# Approximate values from a learned model for possibly hypothetical materials

Calculations on amorphous Si48Y41Al11 oxide with ML-r2SCAN+rVV10 (remark: a learned potential made the glass) yield a tensile modulus of 94 GPa.